Learned estimates of DFT results for possibly hypothetical materials:

According to ML-r²SCAN+rVV10, La2Hf2Sn4Ge2Se13 [Cmc21] has a transverse sound speed of 1.9 km/s.

According to ML-r2SCAN meta-GGA, HfVZn [P2_1/m] has a transverse sound speed of 2.5 km/s.

At the ML-r²SCAN+rVV10 level, AgC2As2H4S [P-1] shows a transverse sound speed of 1.5 km/s.

At the ML-r2SCAN meta-GGA level, Rb2SiBi2PdSe7 [P2_1/c] shows a transverse sound speed of 1.5 km/s.

At the ML-r2SCAN meta-GGA level, Ir2Ga9 [P2_1/c] shows a transverse sound speed of 2.6 km/s.

According to ML-r2SCAN meta-GGA, BiMgAuO6 [P4_2nm] has a transverse sound speed of 2.7 km/s.

At the ML-r2SCAN meta-GGA level, TiGe [Pnma] shows a transverse sound speed of 3.5 km/s.

At the ML-r2SCAN meta-GGA level, Ca2Ir3In2 [C2/m] shows a transverse sound speed of 2.0 km/s.

According to ML-r²SCAN+rVV10, Ca2BeSn3Te6 [P-43m] has a transverse sound speed of 1.5 km/s.

According to ML-r²SCAN+rVV10, HgIn2Te2O2 [C2] has a transverse sound speed of 1.5 km/s.

At the ML-r2SCAN meta-GGA level, K4NaCuO2S [P4/mmm] shows a transverse sound speed of 2.5 km/s.

At the ML-r2SCAN meta-GGA level, Zn2Sn2As3N [C2] shows a transverse sound speed of 2.6 km/s.

At the ML-r2SCAN meta-GGA level, AuMo2 [P6/mmm] shows a transverse sound speed of 2.4 km/s.

At the ML-r2SCAN meta-GGA level, MgIr3Al2 [P4/mmm] shows a transverse sound speed of 3.1 km/s.

At the ML-r2SCAN meta-GGA level, HoHf9Al9Ru2 [P-3m1] shows a transverse sound speed of 2.8 km/s.

At the ML-r2SCAN meta-GGA level, BaCaPdSi3 [Fmmm] shows a transverse sound speed of 3.0 km/s.

At the ML-r2SCAN meta-GGA level, SrNi2GeP [I4mm] shows a transverse sound speed of 2.7 km/s.

According to ML-r2SCAN meta-GGA, ScAuZnAl [F-43m] has a transverse sound speed of 2.1 km/s.

According to ML-r2SCAN meta-GGA, GdRu3Be2 [P6/mmm] has a transverse sound speed of 2.5 km/s.

At the ML-r²SCAN+U level, Cs2NiF5 [P4/mmm] shows a transverse sound speed of 1.8 km/s.

According to ML-r2SCAN meta-GGA, NdCuIn [P6_3mc] has a transverse sound speed of 2.1 km/s.

According to ML-r2SCAN meta-GGA, La2AgZr [P4/mmm] has a transverse sound speed of 1.8 km/s.

At the ML-r2SCAN meta-GGA level, Nb4Mo3Cu [P4/mmm] shows a transverse sound speed of 2.6 km/s.

According to ML-r2SCAN meta-GGA, HfFe3Sn2 [P6/mmm] has a transverse sound speed of 2.5 km/s.

At the ML-r2SCAN meta-GGA level, Y13Te3C3S7 [R-3m] shows a transverse sound speed of 3.4 km/s.

According to ML-r2SCAN meta-GGA, FeTiMo15S31 [P1] has a transverse sound speed of 2.7 km/s.

According to ML-r2SCAN meta-GGA, Hf7Zr8PaAg8 [P4/mmm] has a transverse sound speed of 2.2 km/s.

According to ML-r2SCAN meta-GGA, AgRhAs [P2_13] has a transverse sound speed of 1.7 km/s.

According to ML-r2SCAN meta-GGA, Y6Al14Ge2Pd3 [Amm2] has a transverse sound speed of 3.5 km/s.

At the ML-r2SCAN meta-GGA level, AlAsS [Pnma] shows a transverse sound speed of 2.5 km/s.

At the ML-r2SCAN meta-GGA level, Zr5Fe4Cu2Sn4Ru [R3m] shows a transverse sound speed of 2.8 km/s.

At the ML-r²SCAN+rVV10 level, H14C21Br2N3O3 [P-1] shows a transverse sound speed of 1.8 km/s.